Machine-learning estimates for materials that may not exist.

compound; symmetry; system; functional; remark; result
interface of PbTiO₃ with Ba₀.₅Pb₀.₅Zr₀.₅Ge₀.₅O₃, pseudomorphic on KTa₀.₇₅Sb₀.₂₅O₃(001); -; -; an ML model of a dielectric-dependent hybrid with spin–orbit coupling; this method failed a lab check; conduction band discontinuity ΔE_c (positive if higher in the second layer) 1.5 eV
amorphous Y₀.₈Si₀.₂O₁.₁₆N₀.₂₉/GaN interface; -; -; ML-r²SCAN with hybrid band edges; "a learned potential made the glass; this method failed a lab check"; conduction band discontinuity ΔE_c (positive if higher in the insulator) 1.6 eV
Ti₂InN; #160; -; ML-DFT-r2SCAN; -; ΔH_f -1.2 eV/atom
amorphous Ga20S72Ge8; -; -; ML-r²SCAN+D3; a learned potential made the glass; energy of formation -0.3 eV/atom
U₃Mn₃N₁₂O₅; #1; -; ML-DFT-r2SCAN; -; estimated electronic band gap 0.2 eV
FeC₂S₄ in bilayer form; -; -; ML-r²SCAN+rVV10; this method failed a lab check; work of separation W_sep 0.26 J/m²
Lu(0001) (P6₃/mmc) deposited on B(101̄1) (R3̄m); -; -; ML-r²SCAN+rVV10; this method failed a lab check; W_sep 4.3 J/m²
copper manganite; #141; (116) surface plane; ML-r²SCAN+U; -; IP 5.2 eV
C₉H₁₀NO₉Sm; #2; -; ML-r²SCAN+rVV10; -; ΔH_f -0.9 eV/atom
Sc₂Ni; #140; (321) surface plane; ML-DFT-r2SCAN; -; work function Φ 3.3 eV
P63mc BeO(0001)A on Pm-3m NiAl(110); -; -; ML-r²SCAN+rVV10; this method failed a lab check; W_sep 1.7 J/m²
non-crystalline (GeO₂)₀.₈₁(Al₂O₃)₀.₁₉; -; -; ML-r²SCAN+rVV10; a learned potential made the glass; formation energy E_f -2.1 eV/atom
ordered LiZnAs₀.₂₅P₀.₇₅; #47; -; ML-r²SCAN+rVV10; -; ΔH_f -0.6 eV/atom
interface of In₀.₃₁₂₅Al₀.₃₇₅Ga₀.₃₁₂₅As with AlAs₀.₆₈₇₅Sb₀.₃₁₂₅, pseudomorphic on ZnTe(001); -; -; ML-HSE06 with spin–orbit coupling; this method failed a lab check; conduction band discontinuity ΔE_c (positive if higher in the second layer) 0.4 eV
Nb₄AlIr; #2; -; ML-DFT-r2SCAN; -; elastic shear modulus 85 GPa
Li₂Ba₃UO₆; #12; neutral point defect V_{O}, O-rich conditions; ML-r²SCAN+U; -; energy of formation 6.3 eV